Estimates for ideal, clean interfaces

formula & theory & remark & work of separation [J/m²] \\
\hline
body-centered cubic sodium(110)/cubic rubidium telluride (111) interface & ML-predicted r2SCAN+rVV10 & this method failed a lab check: work of separation & 0.17 \\
orthorhombic vanadium monoboride (010)/hexagonal AuSn(0001) interface & ML-predicted r2SCAN+rVV10 & - & 3.47 \\
tetragonal tungsten disilicide (110)/NaCl-type holmium arsenide (100) interface & ML-predicted r2SCAN+rVV10 & - & 1.9 \\
rhombohedral Ba$_{2}$NF(0001)/tetragonal Th$_{2}$N$_{2}$Te(101) interface & ML-predicted r2SCAN+rVV10 & - & 0.75 \\
body-centered cubic vanadium(110)/tetragonal digallium pentatelluride (121) interface & ML-predicted r2SCAN+rVV10 & this method failed a lab check: work of separation & 3.18 \\
Pbam Ti9Se2(010) on P21/c HfO2(11-1) & ML-predicted r2SCAN+rVV10 & this method failed a lab check: work of separation & 2.03 \\
P4/nmm Ba2OTe(001) on P-421m AgYTe2(001) & ML-predicted r2SCAN+rVV10 & - & 0.51 \\
orthorhombic AuSn$_{4}$(010)/fcc copper(111) interface & ML-predicted r2SCAN+rVV10 & - & 1.94 \\
V(110) on MoC(10−11) (tungsten carbide structure) & ML-predicted r2SCAN+rVV10 & this method has passed no lab check, and failed one on pairs that react & 5.15 \\
Im-3m Li(100) on P6/mmm CoSn(0001) & ML-predicted r2SCAN+rVV10 & - & 1.99 \\
I41/amd Sn(100) on Ibam SiSe2(100) & ML-predicted r2SCAN+rVV10 & this method failed a lab check: work of separation & 0.21 \\
bct indium(101)/CsCl-type ErMg(100) interface & ML-predicted r2SCAN+rVV10 & - & 2.29 \\
tetragonal Mo$_{5}$Ge$_{3}$(110)/α-Ta(110) interface & ML-predicted r2SCAN+rVV10 & - & 4.45 \\
antimony(0001)/fluorite-structured thorium dioxide (110) interface & ML-predicted r2SCAN+rVV10 & this method failed a lab check: a work of adhesion's change between two substrates & 0.49 \\
face-centered cubic gold(111)/tetragonal Ba$_{2}$ZrO$_{4}$(110) interface & ML-predicted r2SCAN+rVV10 & this method failed a lab check: work of separation & 0.86 \\
monoclinic Sr$_{2}$Ru$_{3}$O$_{10}$(10$\bar{1}$)/cubic platinum diphosphide (100) interface & ML-predicted r2SCAN+rVV10 & this method failed a lab check: work of separation & 2.68 \\